crystal	space group	system	functional	work function [eV]
AlSr$_2$LiSi$_2$	Ibam	(130)-oriented surface	ML-r2SCAN meta-GGA	2.8